Estimates for ideal, clean interfaces

## perovskite Ti3AlC(110)/perovskite LaLuO3(100) stack
estimated r2SCAN+rVV10 results
remark: this method failed a lab check: work of separation
work of separation: 2.47 J/m^2

## Pb(111) on IrO2(110) (rutile structure)
estimated r2SCAN+rVV10 results
remark: this method has passed no lab check, and failed one on pairs that react
work of separation: 1.77 J/m^2

## P-3m1 PtSe2(0001) on P63/mmc Nd(0001)
estimated r2SCAN+rVV10 results
work of separation: 2.42 J/m^2

## trigonal SnS2(0001)/monoclinic LuNbO4(22-1) stack
estimated r2SCAN+rVV10 results
work of separation: 0.3 J/m^2

## hexagonal Pt2B(10-10)/cubic LaPd3(110) stack
estimated r2SCAN+rVV10 results
work of separation: 3.2 J/m^2

## Pm-3m NbRh3(110) on P21/m MoTe2(001)
estimated r2SCAN+rVV10 results
work of separation: 1.84 J/m^2

## trigonal Sb2Te(0001)/tetragonal Mo3B2(100) stack
estimated r2SCAN+rVV10 results
work of separation: 2.42 J/m^2

## cubic Li2Se(110)/rhombohedral PrAlO3(11-20) stack
estimated r2SCAN+rVV10 results
work of separation: 1.16 J/m^2

## η′-Cu6Sn5(100)/cubic Rb2PtCl6(110) stack
estimated r2SCAN+rVV10 results
remark: this method failed a lab check: work of separation
work of separation: 0.53 J/m^2

## tetragonal TiSb2(110)/antifluorite Ir2P(110) stack
estimated r2SCAN+rVV10 results
work of separation: 2.72 J/m^2

## Pnma NdScO3(001) on F-43m CdS(110)
estimated r2SCAN+rVV10 results
work of separation: 1.24 J/m^2

## Pm-3m SrTl(110) on P63/mmc PtSn(10-10)
estimated r2SCAN+rVV10 results
work of separation: 1.91 J/m^2

## Im-3m K(100) on Fd-3m YRh2(100)
estimated r2SCAN+rVV10 results
work of separation: 1.3 J/m^2

## hexagonal Tc(10-11)/monoclinic HfSe3(001) stack
estimated r2SCAN+rVV10 results
remark: this method failed a lab check: work of separation
work of separation: 2.08 J/m^2

## cubic HfC(100)/monoclinic YNbO4(010) stack
estimated r2SCAN+rVV10 results
remark: this method failed a lab check: work of separation
work of separation: 0.84 J/m^2

## tetragonal Ni2B(211)/pyrochlore Bi2Ir2O7(100) stack
estimated r2SCAN+rVV10 results
work of separation: 1.95 J/m^2